Machine-learning estimates, not calculations

ML-predicted r2SCAN run on CoSi2 (Fm-3m), F migration by the vacancy mechanism, fluorite-type, on Si's site, paired with a vacancy of Si finished: migration barrier = 1.75 eV